# Neural-network predictions for materials that may not exist (not simulated directly)

Ni2MnZn [I4/mmm], (112) surface | ML-DFT (r2SCAN) | H adsorption energy (r2SCAN): -0.81 eV
DyFe6Ge6(10-10) slab [P6/mmm] | an ML model of the study of adsorption in HSE06+D4 (starting from r²SCAN's structures) | E_ads of CO (HSE06+D4): -1.94 eV
Ir3Bi [Pmma], (100) surface | an ML model of the study of adsorption in HSE06+D4 (starting from r²SCAN's structures) | Cl* adsorption energy ΔE_ads (hybrid DFT, HSE06+D4): -0.56 eV
EuZn2PN4(211) slab [I-42m] | an ML model of the study of adsorption in HSE06 (starting from r²SCAN+rVV10's structures) | DFT-HSE06 adsorption energy of atomic sulfur: -1.05 eV